formula, symmetry, method, k-linear conduction-band spin-splitting coefficient [eV Å]
Al2 Ba1 S6, Cmce, ML-r2SCAN with spin–orbit coupling, 0.0000
Ba3Ge2As4, C2/c, ML-r2SCAN with spin–orbit coupling, 0.0000
C12H14Cl4O4Ca, C2/c, ML-r2SCAN with spin–orbit coupling, 0.0000
F2 O1 Se1, P21, ML-r2SCAN with spin–orbit coupling, 0.1717
Au1 Br5 Rb2, I4mm, ML-r2SCAN with spin–orbit coupling, 0.1259
Ag1 Au1 Br2 I2, C2/c, ML-r2SCAN with spin–orbit coupling, 0.0000
RbAcSiTe4, P21/m, ML-r2SCAN with spin–orbit coupling, 0.0000
As1 Na3, P63/mmc, ML-r2SCAN with spin–orbit coupling, 0.0000
Br6 Ce1 Li1 Rb1, P-31c, ML-r2SCAN with spin–orbit coupling, 0.0000
Ge2 Na4 O21 Ru3 Sc1 Si3, P21/c, ML-r2SCAN with spin–orbit coupling, 0.0000
Al32InGa7As40, I-4, ML-r2SCAN with spin–orbit coupling, 0.0597
Ag3 Dy3 Fe1 Ge6 Na1 O21, P-1, ML-r2SCAN with spin–orbit coupling, 0.0000
C15H9BrN2O3Bi, P-1, ML-r2SCAN with spin–orbit coupling, 0.0000
Cl5 Ir1 Se8, P-1, ML-r2SCAN with spin–orbit coupling, 0.0000
I4 Li2 Mo1 O14, C2/c, ML-r2SCAN with spin–orbit coupling, 0.0000
AgS2BrO8, P21/c, ML-r2SCAN with spin–orbit coupling, 0.0000
Ca2 Ge1 I2 Sr1, C2, ML-r2SCAN with spin–orbit coupling, 0.1209
Cu1 Lu1 Mg1 S1 Te2, Cmcm, ML-r2SCAN with spin–orbit coupling, 0.0000
In1 Ir1 Se3, Pnma, ML-r2SCAN with spin–orbit coupling, 0.0000
O6 Pd1 Sb2, Pmna, ML-r2SCAN with spin–orbit coupling, 0.0000
S1 Sr3 Te2, P-3m1, ML-r2SCAN with spin–orbit coupling, 0.0000
As1 S3 Sn1, C2/m, ML-r2SCAN with spin–orbit coupling, 0.0000
Br1 Ca4 P1 Se2, I4/mmm, ML-r2SCAN with spin–orbit coupling, 0.0000
As6 Eu1 F8 H12 O2 Si22, P-1, ML-r2SCAN with spin–orbit coupling, 0.0000